Rough figures, taken from calculations and perturbed at random

Formula, Space group, System, Functional, Result
monoclinic HfO2, P21/c, titanium replacing a hafnium atom paired with the oxygen vacancy, approximate HSE06, 0/-1 thermodynamic level (from VBM) 4.45 eV
α-Al2O3, R-3c, Ca on Al's site next to Si on Al's site, approximate HSE06, ε(+1/0) referenced to the valence band edge 0.96 eV